Surrogate-model predictions

Crystal & Functional & Remark & Result \\
\hline
PdS(001)/PbClF(001) interface & estimated r2SCAN+rVV10 & - & work of separation (WoS) 0.45 J/m^2 \\
Pt(110)/RbLuSe$_2$(10$\bar{1}$4) interface & estimated r2SCAN+rVV10 & this method failed a lab check: work of separation & work of separation (WoS) 1.56 J/m^2 \\
ZnGeP$_2$(110)/Cs$_2$TeCl$_6$(110) interface & estimated r2SCAN+rVV10 & - & work of separation (WoS) 0.35 J/m^2 \\
Ni$_2$B(101) (CuAl2 structure)–Hf(0001) interface & estimated r2SCAN+rVV10 & this method has passed no lab check, and failed one on pairs that react & interfacial cleavage energy 4.9 J/m^2 \\
tetragonal HfO$_2$(001)/HfS$_3$(001) interface & estimated r2SCAN+rVV10 & - & work of separation (WoS) 0.34 J/m^2 \\
Au(111)/LaS(100) interface & estimated r2SCAN+rVV10 & - & work of separation (WoS) 1.92 J/m^2 \\
Hf$_3$Si$_2$(100)/Li(100) interface & estimated r2SCAN+rVV10 & - & work of separation (WoS) 2.13 J/m^2 \\
Ta$_3$N$_5$(011) (pseudobrookite structure)–Mo(110) interface & estimated r2SCAN+rVV10 & this method failed its lab check & interfacial cleavage energy 2.46 J/m^2 \\